Task: estimate the ML-r2SCAN with HSE06 band edges result for RhSn on Si(001), with segregated Al (remark: this method failed a lab check).
Answer: E_c − E_F at the interface 0.63 eV

Q: What does ML-r2SCAN with HSE06 band edges give for the In2AsP (001)–PtTe interface (remark: this method failed a lab check)?
A: The E_c − E_F at the interface is 0.11 eV.

Task: estimate the ML-r2SCAN with HSE06 band edges result for the Ge (001)–Sc3RuC4 interface (remark: this method failed a lab check).
Answer: E_c − E_F at the interface 0.34 eV

Task: estimate the ML-r2SCAN with HSE06 band edges result for WB on 3C-SiC(110) (remark: this method failed a lab check).
Answer: E_c − E_F at the interface 0.69 eV

Q: What does ML-r2SCAN with HSE06 band edges give for the AlGaN2 (000-1)–Sr5Si3 interface (remark: this method failed a lab check)?
A: The E_c − E_F at the interface is 2.50 eV.

Task: estimate the ML-r2SCAN with HSE06 band edges result for ScGe on O-terminated diamond(111) (remark: this method failed a lab check).
Answer: E_c − E_F at the interface 3.79 eV

Task: estimate the ML-r2SCAN with HSE06 band edges result for the InP (110)–Hf5Sn3 interface (remark: this method failed a lab check).
Answer: E_c − E_F at the interface 0.30 eV

Q: What does ML-r2SCAN with HSE06 band edges give for the GaN (10-10)–MgAu interface (remark: this method failed a lab check)?
A: The E_c − E_F at the interface is 1.26 eV.

Q: What does ML-r2SCAN with HSE06 band edges give for the Si (001)–Re2P interface (remark: this method failed a lab check)?
A: The E_c − E_F at the interface is 0.54 eV.

Task: estimate the ML-r2SCAN with HSE06 band edges result for the ZnO (10-10)–VGe2 interface (remark: this method failed a lab check).
Answer: E_c − E_F at the interface -0.16 eV

Task: estimate the ML-r2SCAN with HSE06 band edges result for the AlAs (110)–MgRh interface (remark: this method failed a lab check).
Answer: E_c − E_F at the interface 0.91 eV

Q: What does ML-r2SCAN with HSE06 band edges give for the GaN (0001)–Ta2Co interface (remark: this method failed a lab check)?
A: The E_c − E_F at the interface is 0.46 eV.

Task: estimate the ML-r2SCAN with HSE06 band edges result for the ZnS (001)–Ti3Ga interface (remark: this method failed a lab check).
Answer: E_c − E_F at the interface 1.00 eV

Task: estimate the ML-r2SCAN with HSE06 band edges result for the ZnS (001)–LaRh2 interface (remark: this method failed a lab check).
Answer: E_c − E_F at the interface 0.84 eV

Task: estimate the ML-r2SCAN with HSE06 band edges result for the 4H-SiC (000-1)–ZrIr3 interface (remark: this method failed a lab check).
Answer: E_c − E_F at the interface 1.26 eV

Task: estimate the ML-r2SCAN with HSE06 band edges result for La5Si3 on 4H-SiC(0001) (remark: this method failed a lab check).
Answer: E_c − E_F at the interface 1.06 eV

Task: estimate the ML-r2SCAN with HSE06 band edges result for Zr2Si on ZnO(10-10) (remark: this method failed a lab check).
Answer: E_c − E_F at the interface -0.21 eV

Task: estimate the ML-r2SCAN with HSE06 band edges result for the AlGaN2 (000-1)–TiSi2 interface (remark: this method failed a lab check).
Answer: E_c − E_F at the interface 1.40 eV

Task: estimate the ML-r2SCAN with HSE06 band edges result for TaV2 on ZnS(001) (remark: this method failed a lab check).
Answer: E_c − E_F at the interface 1.21 eV

Q: What does ML-r2SCAN with HSE06 band edges give for the CdSe (000-1)–NbIr3 interface (remark: this method failed a lab check)?
A: The E_c − E_F at the interface is 0.31 eV.

Task: estimate the ML-r2SCAN with HSE06 band edges result for the Si (111)–ZrB2 interface (remark: this method failed a lab check).
Answer: E_c − E_F at the interface 0.41 eV

Q: What does ML-r2SCAN with HSE06 band edges give for Zr2Rh on AlAs(001) (remark: this method failed a lab check)?
A: The E_c − E_F at the interface is 0.66 eV.

Q: What does ML-r2SCAN with HSE06 band edges give for the InAlAs2 (110)–Ta3Sn interface (remark: this method failed a lab check)?
A: The E_c − E_F at the interface is 0.52 eV.

Q: What does ML-r2SCAN with HSE06 band edges give for the In2AsP (110)–YAg interface (remark: this method failed a lab check)?
A: The E_c − E_F at the interface is -0.22 eV.